Machine-learned estimates follow: all values approximate what the named method would give, and none is a calculation or measurement. Some random noise has been added.

Here the segregation energy (dopant energy at the best interface site minus that inside the semiconductor) for the Sb/SiGe(110) interface with a single S atom replacing Si (remark: an idealized interface) is given by ML-estimated r2SCAN as -2.2 eV.
Applied to Pb(111) on CaMoO4(112) (scheelite structure) with an amount of Cl equivalent to 0.71 ML trapped beneath the film (remark: not checked against measurements), ML-estimated r2SCAN gives the relaxed work of separation (cost per unit area of detaching the film, with the impurity on the more favourable face) as about 0.6 J/m2.
Using ML-estimated r2SCAN+rVV10, we find that the relaxed work of separation (cost per unit area of detaching the film, with the impurity on the more favourable face) for a layer of Co(0001) on a substrate of LaScO3(100) (orthorhombic perovskite structure) with 8.0e14 atoms/cm² of H sandwiched between them (remark: this method failed a lab check: a work of adhesion's change between two substrates) is 0.9 J/m2.
In ML-estimated HSE06, the pair dissociation energy (energy needed to split the neutral pair into isolated neutral defects) associated with the Se_Ge substitutional defect next to the Ag_i defect in SiGe is 0.96 eV.
For a substitutional Au atom next to interstitial Mn in germanium, we find the ML-estimated HSE06 binding energy (cost of moving the two defects far apart, all species neutral) to be about 1.7 eV.
Property: segregation energy per atom (most stable interface position minus a position inside the semiconductor); system: an extra Na atom between lattice sites at the junction of CuTe (relaxed from COD 1526237) and Si(001) (remark: an idealized interface); ML-estimated r2SCAN value: about -2.9 eV.
Turning to a single N interstitial placed at the V3Ge-on-Si(001) interface (remark: an idealized interface), the ML-estimated r2SCAN solute segregation energy (energy with the dopant at its preferred interface site less that with it in the semiconductor) amounts to -2.3 eV.
For an extra Al atom between lattice sites placed at the La (fcc)-on-Si(111) interface (remark: an idealized interface), the ML-estimated r2SCAN segregation energy per atom (most stable interface position minus a position inside the semiconductor) is -3.46 eV.
Entry for B substituting for Si at the interface of Si(111) with an overlayer of TiB2 (remark: an idealized interface): ML-estimated r2SCAN bulk-to-interface transfer energy (dopant energy at the best interface site minus that in the semiconductor) = about -0.7 eV.
If you need the binding energy (separated minus paired, all defects neutral) for a substitutional Sc atom and substitutional Li on the Si site in adjacent positions in the Si (Fd-3m) lattice, ML-estimated HSE06 gives about 3.10 eV.
